C10H6CuN4NiO4 in No. 131 by ML-r²SCAN+rVV10 -> elastic modulus c13 21 GPa
RuCoLa in No. 69 by ML-r2SCAN -> elastic modulus c13 83 GPa
Hf5Ti10Al9 in No. 87 by ML-r2SCAN -> elastic modulus c13 71 GPa
ScHfLa2P4 in No. 10 by ML-r2SCAN -> elastic modulus c13 65 GPa
CdInAsS4 in No. 62 by ML-r²SCAN+rVV10 -> elastic modulus c13 28 GPa
Ba3Sc3In3Sn2Ru2 in P4/mmm by ML-r2SCAN -> elastic modulus c13 25 GPa
Lu5Ge3 in No. 193 by ML-r2SCAN -> elastic modulus c13 33 GPa
Mg8GeBi2 in No. 44 by ML-r2SCAN -> elastic modulus c13 32 GPa
Zr2PdCu3Sc2 in No. 115 by ML-r2SCAN -> elastic modulus c13 97 GPa
La2MgIr3 in No. 65 by ML-r2SCAN -> elastic modulus c13 91 GPa
Sr2CaGa9 in No. 166 by ML-r2SCAN -> elastic modulus c13 35 GPa
VGa2 in No. 194 by ML-r2SCAN -> elastic modulus c13 55 GPa
GaSn2Te4 in I-42d by ML-r²SCAN+rVV10 -> elastic modulus c13 20 GPa
Zr3IrMn8 in No. 1 by ML-r2SCAN -> elastic modulus c13 42 GPa
Ba3SrMg2Sb2As2 in No. 36 by ML-r²SCAN+rVV10 and r²SCAN -> elastic modulus c13 23 GPa
Ba3Gd4Mg2Ta6O26 in No. 62 by ML-r2SCAN -> elastic modulus c13 89 GPa